Estimated by a model fitted to DFT

{"compound": "cubic ZrW2(111) on a hexagonal Os(0001) substrate", "method": "surrogate r²SCAN+rVV10", "interfacial work of separation [J m⁻²]": 6.42}